| compound | symmetry | case | method | remark | result |
|---|---|---|---|---|---|
| (011) ScCoAl₂ surface | Cmcm, #63 | - | ML-r2SCAN meta-GGA | - | surface energy σ 1.74 J/m² |
| Sr₂O(CN₂) | Ibam, #72 | (010) surface plane | ML-r2SCAN meta-GGA | - | surface energy σ 0.52 J/m² |
| GaN(0001) contacted by Au₂Pb | - | - | ML-r2SCAN meta-GGA | - | specific interfacial energy 1.12 J/m² |
| Th₇ZrSb₆Te₂ | Cmmm, #65 | - | ML-r2SCAN meta-GGA | - | electrical resistivity at 300 K 35.3 micro-ohm cm |
| MgIrO₄ | Pnc2, #30 | - | ML-r2SCAN meta-GGA | without LO-TO splitting | highest phonon wavenumber at q = 0 (without LO–TO splitting) 756 cm^-1 |
| a-HfO₂ with a crystalline MoRhN₂ metal gate, interfacial oxygen 4.5 nm⁻² | - | - | ML-r2SCAN meta-GGA | a learned potential made the glass | W_sep (unrelaxed) 3.40 J/m² |
| amorphous Hf₀.₉₆P₀.₀₄O₂.₀₂ | - | - | ML-r2SCAN meta-GGA | a learned potential made the glass | zero-frequency dielectric constant 18.3 |
| Mg3GaPt8Au2 | C2/c | - | ML-r2SCAN meta-GGA | - | estimated energy gap 0.00 eV |
| Eu₃Mg₂Fe(CO₃)₆ | P1̄, #2 | - | ML-HSE06 hybrid DFT | - | estimated energy gap 1.76 eV |
| amorphous Hf60Sc40 oxide | - | - | ML-r2SCAN with HSE06's shift | a learned potential made the glass; this method failed a lab check | estimated Tauc gap 5.44 eV |
| Sc₁₂HfAl₃ | P4/mmm, #123 | - | ML-r2SCAN meta-GGA | - | plasma energy 1.91 eV |
| Ti₄NiZn₅ | P222₁, #17 | - | ML-r2SCAN meta-GGA | - | plasma energy 2.38 eV |
| Li₄Al₂O | Fd3̄m, #227 | Al–Li antisite pair, charge: 0 | ML-r2SCAN meta-GGA | - | defect formation energy E_form of a closely spaced antisite pair 1.18 eV |
| Al₃Mo₂S₇ | P6̄, #174 | temperature: 300 | ML-r2SCAN+rVV10 | - | r2SCAN-BTE orientationally averaged lattice thermal conductivity at 300 K in the isotopically pure limit 37 W/(m K) |
| amorphous Si49Sr23La21Al7 oxynitride with 14% N | - | - | ML-r2SCAN meta-GGA | a learned potential made the glass | estimated gap with tail states 3.58 eV |
| YHfNbO6 | P2/c | - | ML-HSE06 hybrid DFT | - | estimated energy gap 5.23 eV |